NiNb2O6 in P1 | ML-r2SCAN+U | electron density-of-states effective mass: 4 mₑ
CsK2(Se2)3 in P6/mmm | ML-r²SCAN | electron density-of-states effective mass: 1.6 mₑ
Rb2Ag2ZrSe4 in C222 | ML-r²SCAN | electron density-of-states effective mass: 0.4 mₑ
orthorhombic indium gallium oxide In3GaO6 in #36 | ML-r²SCAN | electron density-of-states effective mass: 0.20 mₑ
orthorhombic copper(II) uranate in #74 | ML-r2SCAN+U | electron density-of-states effective mass: 11 mₑ
trigonal cobalt manganese tungsten oxide CoMnWO6 in #163 | ML-r2SCAN+U | electron density-of-states effective mass: 4 mₑ
Cs2MnTe2 in Ibam | ML-r2SCAN+rVV10 | electron density-of-states effective mass: 1.8 mₑ
NaLi3Fe4S4O4 in I-4m2 | ML-r²SCAN | electron density-of-states effective mass: 6 mₑ
monoclinic palladium vanadium fluoride Pd2VF7 in #14 | ML-r2SCAN+U | electron density-of-states effective mass: 14 mₑ
monoclinic Ge3PuS2Cl6 in #12 | ML-r2SCAN+rVV10 | electron density-of-states effective mass: 11 mₑ
tetragonal C10H10Br2O3 in #82 | ML-r2SCAN+rVV10 | electron density-of-states effective mass: 7 mₑ
orthorhombic BaSrFe8Mo2O21 in #31 | ML-r2SCAN+U | electron density-of-states effective mass: 4 mₑ
trigonal lithium thallium chromium chloride LiTl2CrCl6 in #164 | ML-r2SCAN+U+rVV10 | electron density-of-states effective mass: 4 mₑ
trigonal cesium sodium iridium chloride Cs2NaIrCl6 in #164 | ML-r2SCAN+rVV10 | electron density-of-states effective mass: 4 mₑ
monoclinic cesium barium uranium sulfide Cs2Ba2US6 in #12 | ML-r2SCAN+rVV10 | electron density-of-states effective mass: 25 mₑ
monoclinic titanium sulfide TiS5 in #8 | ML-r2SCAN+rVV10 | electron density-of-states effective mass: 2.0 mₑ